A fitted model's guesses for materials that may not exist

crystal, method, unrelaxed work of separation [J/m²]
platinum ditelluride monolayer/Ti2CCl2, ML-r2SCAN+rVV10, 0.2
WSSe monolayer (S side down)/PdBi2, ML-r2SCAN+rVV10, 0.3
monolayer Bi2Se3 on 1T-TaSe2, ML-r2SCAN+rVV10, 0.3
antimonene monolayer/cobalt(10-10), ML-r2SCAN+rVV10, 2.3
antimonene monolayer/platinum(111), ML-r2SCAN+rVV10, 2.0
monolayer HfS2 on Ir(100), ML-r2SCAN+rVV10, 2.0
α-In2Se3 monolayer (tetrahedral indium down)/palladium(110), ML-r2SCAN+rVV10, 1.7
tin monosulfide monolayer/nickel disilicide (111), ML-r2SCAN+rVV10, 0.9
platinum diselenide monolayer/niobium nitride (100), ML-r2SCAN+rVV10, 1.5
monolayer MoSSe (Se side down) on Tl(0001), ML-r2SCAN+rVV10, 0.5
bismuth oxyiodide monolayer/PdBi2, ML-r2SCAN+rVV10, 0.3
antimony telluride monolayer/CuZn(110), ML-r2SCAN+rVV10, 0.8